# A fitted model's guesses for known or invented materials (not first-principles results)

Ag4MoTeO8 (F-43m), O vacancy
functional: ML-DD-RSH-CAM
remark: further charges may be stable
transition level above valence band (0/-1): 2.34 eV

Ag3AsS4 (Pmn21), substitutional C on the S site (C_S)
functional: ML-r2SCAN with HSE06 band edges
remark: further charges may be stable
transition level above valence band (0/-1): 1.10 eV

Ge2Mo2Se3S3 (P-1), N on S's site
functional: ML-r2SCAN+rVV10 with HSE06 band edges
remark: further charges may be stable
transition level above valence band (0/-1): 0.22 eV

Mg6GeO8 (Fm-3m), substitutional Ni on the Ge site (Ni_Ge)
functional: ML-HSE06
remark: further charges may be stable
transition level above valence band (0/-1): 2.33 eV

Ga7Ta3O18 (P1), substitutional W on the Ta site (W_Ta)
functional: ML-HSE06
remark: further charges may be stable
transition level above valence band (0/-1): 4.51 eV

Ca3Al2P4 (C2/c), substitutional Sc on the P site (Sc_P)
functional: ML-r2SCAN with HSE06 band edges
remark: further charges may be stable
transition level above valence band (0/-1): 1.15 eV

ordered Sc0.125Al0.875N (Cm), substitutional Co on the Sc site (Co_Sc)
functional: ML-r2SCAN with HSE06 band edges
remark: further charges may be stable
transition level above valence band (0/-1): 2.76 eV

BaYCuSe3 (Cmcm), antisite Cu on the Y sublattice (Cu_Y)
functional: ML-HSE06
remark: further charges may be stable
transition level above valence band (0/-1): 0.08 eV

BPS4 (I222), substitutional Ge on the B site (Ge_B)
functional: ML-r2SCAN+rVV10 with HSE06 band edges
remark: further charges may be stable
transition level above valence band (0/-1): 1.99 eV

TlGaSnS3 (P21/m), vacancy on the Ga sublattice (V_Ga)
functional: ML-r2SCAN with HSE06 band edges
remark: further charges may be stable
transition level above valence band (0/-1): 0.00 eV

Li6Er(BO3)3 (P21/c), O vacancy
functional: ML-DD-RSH-CAM
remark: further charges may be stable; 4f levels left out
transition level above valence band (0/-1): 8.16 eV

Cu2CdSiTe2S2 (Fmm2), substitutional Al on the Si site (Al_Si)
functional: ML-r2SCAN with HSE06 band edges
remark: further charges may be stable
transition level above valence band (0/-1): 0.05 eV

Mg3SiO (Imma), Ni on Si's site
functional: ML-r2SCAN with HSE06 band edges
remark: further charges may be stable
transition level above valence band (0/-1): 0.36 eV

CdGaSbTe (I212121), C on Sb's site
functional: ML-r2SCAN with HSE06 band edges
remark: further charges may be stable
transition level above valence band (0/-1): 0.00 eV

SmVO4 (I41/a), Si on V's site
functional: ML-HSE06
remark: further charges may be stable; 4f levels left out
transition level above valence band (0/-1): 0.95 eV

Ba3Ag3Se3ClF2 (P-1), vacancy on the Ag sublattice (V_Ag)
functional: ML-r2SCAN+rVV10 with HSE06 band edges
remark: further charges may be stable
transition level above valence band (0/-1): 0.13 eV